{"compound": "Cs₂TlAuF₆", "space_group": "Fm-3m", "method": "ML-HSE06", "predicted band gap [eV]": 2.10}
{"compound": "ZrVCu4PdO10", "space_group": "P-1", "method": "ML-HSE06", "predicted band gap [eV]": 1.92}
{"compound": "K₃CeSc₃Se₈", "space_group": "R-3m", "method": "ML-DD-r2SCANH with spin-orbit coupling", "predicted band gap [eV]": 2.21}
{"compound": "SbPH₉C₇O₂F", "space_group": "P1", "method": "ML-HSE06", "predicted band gap [eV]": 4.91}
{"compound": "CsYInI₄Br₃", "space_group": "P6₃/mmc", "method": "ML-HSE06", "predicted band gap [eV]": 2.71}
{"compound": "Na3TiVSbTe6", "space_group": "I212121", "method": "ML-HSE06", "predicted band gap [eV]": 0.79}
{"compound": "Sr₃CoWO₆", "space_group": "C2/c", "method": "ML-HSE06", "predicted band gap [eV]": 1.57}
{"compound": "Pt₅(SO₄)(OH)₈", "space_group": "P-1", "method": "ML-HSE06", "predicted band gap [eV]": 2.38}
{"compound": "C₁₃H₁₄S₄O₄", "space_group": "P-1", "method": "ML-HSE06", "predicted band gap [eV]": 2.74}
{"compound": "BaLa₂InGe₁₀Ir₆", "space_group": "P4mm", "method": "ML-HSE06", "predicted band gap [eV]": 0.00}
{"compound": "K6AuBr5", "space_group": "C2/m", "method": "ML-HSE06", "predicted band gap [eV]": 4.76}
{"compound": "ZnIn₂SnN₄", "space_group": "Pmn2₁", "method": "ML-HSE06", "predicted band gap [eV]": 1.00}
{"compound": "CsMg₄Sb₃", "space_group": "P4/n", "method": "ML-HSE06", "predicted band gap [eV]": 1.47}
{"compound": "Li2BiInS4", "space_group": "C2/m", "method": "ML-HSE06", "predicted band gap [eV]": 2.05}
{"compound": "AgPtO₂", "space_group": "P2/m", "method": "ML-HSE06", "predicted band gap [eV]": 1.59}
{"compound": "Na₃V₃O₈", "space_group": "C2/c", "method": "ML-HSE06", "predicted band gap [eV]": 3.01}